Estimates for ideal, clean interfaces

Crystal; Theory; Remark; Result
TiRu(111) [Pm-3m]/gallium phosphide (111)B [F-43m] junction; ML-predicted r2SCAN+rVV10; this method failed a lab check: work of separation; ideal work of separation (W_sep) 3.9 J/m²
P63/mmc Mg(0001) on I4/mcm Ni2B(211); ML-predicted r2SCAN+rVV10; -; ideal work of separation (W_sep) 2.9 J/m²
palladium monosilicide (101) [Pnma]/Y3Ge4(001) [Cmcm] junction; ML-predicted r2SCAN+rVV10; -; ideal work of separation (W_sep) 2.1 J/m²
pentatantalum trisilicide (110) [I4/mcm]/rhodium(100) [Fm-3m] junction; ML-predicted r2SCAN+rVV10; -; ideal work of separation (W_sep) 5.7 J/m²
P-3m1 Co2AlSi2(0001) on P6422 TaSi2(10-11); ML-predicted r2SCAN+rVV10; -; ideal work of separation (W_sep) 3.1 J/m²
hafnium diboride (10-11) [P6/mmm]/tantalum monoboride (010) [Cmcm] junction; ML-predicted r2SCAN+rVV10; -; ideal work of separation (W_sep) 5.2 J/m²
aluminum(111)–ε-TaN-type tantalum nitride (10−11) interface; ML-predicted r2SCAN+rVV10; this method has passed no lab check, and failed one on pairs that react; separation work 2.5 J/m²
chrome carbide (100) [Pnma]/silver subfluoride (10-10) [P-3m1] junction; ML-predicted r2SCAN+rVV10; -; ideal work of separation (W_sep) 2.8 J/m²